Estimates, from a fitted model

For each compound: ML-estimated elastic constant c11 [GPa]; ML-estimated Hill shear modulus [GPa]; ML-estimated formation enthalpy [eV/atom]; ML-estimated thermal conductivity k [W m⁻¹ K⁻¹]; ML-estimated bulk modulus [GPa]
lutetium erbium silicide (Lu0.8Er0.2Si1.67) is 176 62 -0.66 15.5 100
SnNi2 intermetallic is 218 50 -0.23 29.7 160
zinc iron nickel oxide (Zn0.0103Fe2.462Ni0.5027O4) is 285 69 -1.7 8.0 200
rubidium titanium iron oxide (Rb0.5Ti7.5Fe1.66O16) is 273 67 -3.0 2.46 170
hafnium manganese oxide (HfMnO3) (R-3c, No. 167) is 308 79 -3.1 3.99 170
B0.94Al0.06As is 254 110 -0.15 333 140
Tl3PS3 is 31.5 6.3 -0.39 0.451 21
SbCoRu is 246 63 -0.11 20.7 170
ordered Cs0.5K0.5F is 57 13 -2.9 1.23 29
calcium tin fluoride (CaSnF4) is 104 21 -3.2 1.33 36
Fe0.06Ni0.94 intermetallic is 259 80 -0.03 100 190
NbBa intermetallic is 48.3 11 0.19 11.1 23
Co0.92Ni0.08 intermetallic is 271 80 -0.01 85 180
LaSb12Pd4 is 138 33 -0.44 5.8 80
InBiSeF4 is 71 18 -2.1 0.87 39
Fe0.96Mg0.04CO3 is 227 46 -1.6 4.16 120
TiSn3 intermetallic is 125 38 -0.27 17.6 80
strontium hafnium ruthenium oxide (Sr2HfRu2O8) is 240 60 -2.5 2.29 150
CoPb2 intermetallic is 121 31 0.16 16.4 76
DyVS4 is 103 23 -1.4 2.25 60
gold nitride (Au13N2) is 161 22 0.35 19.9 120
rubidium copper trifluoride is 72 27 -2.4 2.03 49
TiCeO4 is 330 72 -3.5 5.4 190
hafnium niobium carbide (Hf0.8Nb0.2C0.82) is 452 160 -1.0 29.6 220
TiNi8 intermetallic is 281 80 -0.22 46.1 190
RbCl0.99F0.01 is 36.2 7.6 -2.3 2.46 17
zirconium titanium carbide (Zr0.9Ti0.1C) is 461 170 -1.0 28.4 220
Pt0.34Rh0.66 intermetallic is 409 130 -0.01 116 270
MnGeF6 is 45.2 24 -2.8 2.81 19